Machine-learning estimates, not calculations

| Crystal | Theory | Work of separation [J/m²] |
|---|---|---|
| Ag₂BaS₂(0001) [P3̄m1]/HgF₂(111) [Fm3̄m] stack | surrogate r²SCAN+rVV10 | 0.59 |
| FePt(001) [P4/mmm]/ZrNi₃(101̄1) [P6₃/mmc] stack | surrogate r²SCAN+rVV10 | 5.02 |